{"compound": "tetragonal Au2MgNb", "space_group": "P4/mmm", "system": "Au–Mg exchange defect, charge: 0", "method": "ML-r2SCAN", "total energy change on exchanging the positions of two nearby atoms [eV]": 0.90}